Learned estimates of DFT results for real and hypothetical materials

crystal; symmetry; theory; remark; highest zone-center phonon frequency [cm⁻¹]
zinc beryllium sulfide (ZnBe13S15); Cm; ML-r²SCAN; without LO-TO splitting; 679
C5H9N2NaO6; P-1; ML-r²SCAN; without LO-TO splitting; 3671
As2TeS2; Pnn2; ML-r²SCAN; without LO-TO splitting; 348
rubidium gadolinium cadmium telluride (RbGdCdTe3); P1; ML-r2SCAN+rVV10; without LO-TO splitting; 164